Surrogate-model predictions

compound & symmetry & system & method & remark & result \\
\hline
4H-SiC & P6$_3$mc & Zr$_\text{i}$ diffusion, q = +2 & ML-r2SCAN meta-GGA & - & migration barrier 2.41 eV \\
m-HfO$_2$ & - & N interstitial defect paired with a F interstitial defect (N$_\text{i}$–F$_\text{i}$) & ML-predicted HSE06 hybrid DFT & shallow levels aren't counted & (1+/2+) thermodynamic transition level above the valence band edge 1.44 eV \\
AlN & - & Sn on the Al site paired with Si on the N site (Sn$_\text{Al}$–Si$_\text{N}$) & ML-estimated HSE06 hybrid DFT & shallow levels aren't counted & (2+/4+) thermodynamic transition level above the valence band edge 0.66 eV \\